Ca₄As₂O₄S₅ (space group P1, No. 1); ML-r2SCAN; mean energy of the longitudinal polar phonons 36.1 meV
Ga2AlSbSe3 (space group Pmmn); ML-r2SCAN+rVV10 and r2SCAN; mean energy of the longitudinal polar phonons 28.5 meV
AcTeCl (space group P4/nmm, No. 129); ML-r2SCAN+rVV10 and r2SCAN; mean energy of the longitudinal polar phonons 20.4 meV
LaHfF₇ (space group P2₁, No. 4); ML-r2SCAN; mean energy of the longitudinal polar phonons 45.8 meV
M'-type gadolinium tantalate; ML-r2SCAN; mean energy of the longitudinal polar phonons 69.6 meV
Cu₂Y₂B₂TeS₁₀ (space group P2₁/c, No. 14); ML-r2SCAN; mean energy of the longitudinal polar phonons 26.2 meV
SrSO4 (space group P21/c); ML-r2SCAN; mean energy of the longitudinal polar phonons 44.2 meV
AsSbS3 (space group Pnma); ML-r2SCAN+rVV10 and r2SCAN; mean energy of the longitudinal polar phonons 25.7 meV
InAsSe₃ (space group R3̄, No. 148); ML-r2SCAN+rVV10 and r2SCAN; mean energy of the longitudinal polar phonons 20.1 meV
TlBiOSe (space group P4/nmm, No. 129); ML-r2SCAN+rVV10 and r2SCAN; mean energy of the longitudinal polar phonons 24.1 meV
Ba₃Ga₂N₄ (space group Pnna, No. 52); ML-r2SCAN; mean energy of the longitudinal polar phonons 40.9 meV
Sr2PbO4 (space group P42/ncm); ML-r2SCAN; mean energy of the longitudinal polar phonons 51.0 meV